Values estimated by a neural network for possibly hypothetical materials (not simulated directly):

[ML-DFT-HSE06] SrLu2O4 (strontium lutetium oxide) (Cmcm), Lu-site vacancy (V_Lu) (remark: further charges may be stable): donor level (0/+1) above E_v = 0.73 eV
[ML-DFT-HSE06] Cd2MgSSe2 (Cmc2_1), Al incorporated on the Mg sublattice (Al_Mg) (remark: further charges may be stable): donor level (0/+1) above E_v = 2.46 eV
[ML-DD-RSH-CAM] KLi4NbS5 (P-1), S vacancy (remark: further charges may be stable): donor level (0/+1) above E_v = 2.80 eV
[ML-DFT-HSE06] C16H12K2O6 (P2_1/c), Cl incorporated on the O sublattice (Cl_O) (remark: further charges may be stable): donor level (0/+1) above E_v = 2.65 eV
[ML-r2SCAN+rVV10 with HSE06 band edges] BiF5 (bismuth(V) fluoride) (I4/m), Sn incorporated on the Bi sublattice (Sn_Bi) (remark: further charges may be stable): donor level (0/+1) above E_v = 1.34 eV
[ML-r2SCAN with HSE06 band edges] C24H12B2N4O4 (P-1), N-site vacancy (V_N) (remark: further charges may be stable): donor level (0/+1) above E_v = 0.12 eV
[ML-DFT-HSE06] GaNO2Zn2 (Cmc2_1), C incorporated on the N sublattice (C_N) (remark: further charges may be stable): donor level (0/+1) above E_v = 0.72 eV
[ML-r2SCAN+rVV10 with HSE06 band edges] HgMg2Se4Zn (I-42m), Al incorporated on the Zn sublattice (Al_Zn) (remark: further charges may be stable): donor level (0/+1) above E_v = 2.13 eV
[ML-DFT-HSE06] CeInO3 (Pnma), Sc incorporated on the In sublattice (Sc_In) (remark: further charges may be stable): donor level (0/+1) above E_v = 0.25 eV
[ML-r2SCAN+rVV10 with HSE06 band edges] BaGaLuO7Sb2 (P-1), Ba-site vacancy (V_Ba) (remark: further charges may be stable): donor level (0/+1) above E_v = 0.53 eV
[ML-DD-RSH-CAM] Gd4O42Se9Te3 (Imm2), O-site vacancy (V_O) (remark: further charges may be stable): donor level (0/+1) above E_v = 3.05 eV
[ML-DD-RSH-CAM] As3NpZn3 (R-3), As-site vacancy (V_As) (remark: further charges may be stable): donor level (0/+1) above E_v = 0.45 eV